# Properties predicted by machine learning for materials that may not exist (not simulated directly)

Ti-terminated CaTiO3(010) (orthorhombic perovskite type)/Sb(0001) interface / ML-r²SCAN+rVV10 (remark: this method failed a lab check) / work of separation W_sep 0.41 J/m^2
TiLa2SrO6(1 1 1) (space group No. 14) / ML-DFT (r2SCAN) / VBM depth below vacuum 5.41 eV
a-Na–Si–Te (23 at.% Na, 20 at.% Si and 57 at.% Te) / ML-r²SCAN+rVV10 (remark: a learned potential made the glass) / gravimetric density 4.38 g/cm^3
bilayer of bismuth in the group 64 structure / ML-r²SCAN+rVV10 (remark: this method failed a lab check) / ideal work of separation 0.374 J/m^2
junction between Ga0.875Al0.125As and ZnS0.375Se0.3125Te0.3125, coherently strained to (001)-oriented GaAs / ML-HSE06+SOC (remark: this method failed a lab check) / band offset VBM(Al0.125Ga0.875As) − VBM(ZnS0.375Se0.3125Te0.3125) 0.45 eV
Ti2Ga3/InAs(110) contact / ML-DFT (r2SCAN) / interfacial energy 0.80 J/m^2
CuSc6S4(0 0 1) (space group No. 63) / ML-DFT (r2SCAN) / E_vac − E_F 3.19 eV
junction between Ga0.25In0.75As and Cd0.5Zn0.5S, coherently strained to (001)-oriented In0.375Ga0.625As / ML-HSE06+SOC (remark: this method failed a lab check) / band offset CBM(Zn0.5Cd0.5S) − CBM(In0.75Ga0.25As) 0.47 eV
a-Ga–Te–S (17 at.% Ga, 69 at.% Te and 14 at.% S) / an ML model of a learned potential / specific mass 5.24 g/cm^3
a-Si-Ta-O-N (cation ratio Si:Ta = 55:45, N/(N+O) = 0.29) / ML-DFT (r2SCAN) (remark: a learned potential made the glass) / static k value 10.7
MnIr7 (space group Fm-3m), Ir migration by the interstitial mechanism, path: the easiest / ML-r²SCAN on a learned potential's paths / diffusion energy barrier 0.94 eV
LaGa2/β-Ga2O3(100) contact / ML-DFT (r2SCAN) / interfacial energy -0.97 J/m^2
GaK3As2 (space group No. 15), carbon dopant on an arsenic site (C_{As}) / ML-r²SCAN+rVV10 with HSE06 band edges (remark: further charges may be stable) / (0/−) defect level above the top of the valence band 0.85 eV
Pb3Pt electrode on a-SiO2 / ML-DFT (r2SCAN) (remark: a learned potential made the glass; this method failed a lab check) / effective work function 3.84 eV
La (space group No. 194), dilute Si solute / ML-DFT (r2SCAN) / enthalpy of solution from the pure element -1.04 eV
Ir3P2(0 1 0) (space group No. 39) / ML-DFT (r2SCAN) / E_vac − E_F 5.20 eV
PdMgAg2F6 (space group No. 2) / ML-r²SCAN+U / bulk elastic modulus 67 GPa
OsK3H7 (space group No. 42), germanium dopant on a potassium site (Ge_{K}) / ML-r²SCAN with HSE06 band edges (remark: further charges may be stable) / (0/−) defect level above the top of the valence band 2.87 eV
C14H32CaN10O16 (space group No. 2) / ML-r²SCAN+rVV10 / effective mass (holes) 14.1 m_0
a-Ti–Si–N (22 at.% Ti, 72 at.% Si and 6 at.% N, 2.288 g/cm3) / ML-r²SCAN+rVV10 (remark: a learned potential made the glass) / tensile modulus 124 GPa
BeH4As2O4(0 0 1) (space group No. 92), from the bulk band edges / ML-r²SCAN+rVV10 / VBM depth below vacuum 6.26 eV
P4Ge3Br2 (space group Pnma), (121) surface / ML-r²SCAN+rVV10 / specific surface energy 0.36 J/m^2
a-ZrNbBiOx (Zr:Nb:Bi = 50:32:18) / ML-r²SCAN+rVV10 (remark: a learned potential made the glass) / formation energy -3.04 eV per atom
CaSeO4 (space group P21/c), (011) surface / ML-DFT (r2SCAN) / VBM depth below vacuum 8.03 eV
fcc Au, dilute In solute / ML-DFT (r2SCAN) / enthalpy of solution from the pure element -0.61 eV
NiTi2Ta3Se9S3 (space group No. 47) / ML-r²SCAN+rVV10 / bulk elastic modulus 41.5 GPa
PdCoO2(01-12) [R-3m] contact to BaSiF6(10-10) [R-3m] / ML-r²SCAN+rVV10 with HSE06 band edges (remark: this method failed a lab check) / electron barrier height 4.52 eV
trirutile-type NiSb2O6 / ML-r²SCAN+U / electron effective mass m* 0.29 m_0
ScK2P2S7 (space group No. 14) / ML-hybrid DFT (HSE06) / predicted electronic band gap 3.30 eV
CdCu2GeTe3S (space group No. 8) / ML-DFT (r2SCAN) (remark: without LO-TO splitting) / highest-frequency Γ mode without LO–TO splitting 316 cm^-1
Al5RuNi6Si3(11-20) (space group No. 160) / ML-DFT (r2SCAN) / specific surface energy 1.67 J/m^2
Cr3In2O12 (space group No. 148) / ML-DFT (r2SCAN) / κ_L (avg., isotopically pure, 300 K, r2SCAN-BTE) 0.91 W/(m K)